Estimates, from a fitted model

For each compound: ML-estimated bulk modulus [GPa]; ML-estimated volume per atom [Å³]; ML-estimated shear modulus G [GPa]
Ta₀.₇₈W₀.₂₂ = 217, 17.51, 82
Zr₄Fe₂O = 151, 16.44, 58
CPO₂NCl₂ = 8.9, 19.74, 6.2
Co₂CuSe₃ = 78, 17.34, 28.5
Er₃Si₄Mo₂ = 126, 18.17, 76
Na₂IrO₄ = 53, 12.45, 28.4
Fe₁.₀₂₃Sb₀.₉As₀.₁ = 100, 17.14, 59
Ca₃Al₃Cu₃Xe₂F₂₅ = 46.9, 13.76, 25.1
In₀.₉₃₇₇Al₀.₀₂₉P₀.₃₃₃₃ = 46.8, 25.3, 21.3
Fe₂.₉₂₅Ca₀.₀₈₁Mg₀.₀₂₀₇Mn₀.₀₄₈₃Al₁.₉Si₃O₁₂ (No. 230) = 178, 9.59, 94
MnGa₀.₀₃Pt₀.₉₇Sn = 102, 20.2, 28.5
Mg₀.₀₂Fe₀.₉₈O = 153, 10.09, 51
GaBMo0.9P0.1 = 205, 12.04, 120
ZnSiMo (No. 63) = 166, 14.07, 101
Sr₂MgTi₂O₇ = 153, 12.00, 90
Ba₃Ca₂B₃₀ = 155, 10.72, 125
Ba2VClO4 = 49.5, 19.25, 22.6
CBr = 12.1, 21.3, 6.4
YCrS₄ (No. 141) = 71, 20.5, 30.0
EuInPt₄ = 159, 18.45, 58
Cu11Pb3 = 100, 14.67, 35.1
CoNi₄Y = 150, 13.60, 68
strontium gadolinium tantalate (Sr₂GdTaO₆) = 144, 14.32, 71
Ba₀.₄₂Pd₄As₆.₅₁Sn₅.₄₉ = 83, 21.3, 36.7
FePbO₃ = 133, 11.98, 55
CoB₂H₆O₇ = 51, 8.06, 29.3
GaNi2S = 114, 13.56, 43.7
Ba₃Ni₂Se₅ = 43.8, 26.8, 21.3
Na₂PtN₄O₈Cl₂ = 18.4, 15.55, 9.5
BOsIO = 46.8, 19.77, 25.9
Nb₀.₇Ta₀.₃C₀.₉₉ = 312, 11.00, 207
La0.58Nd0.42B6 = 176, 10.14, 131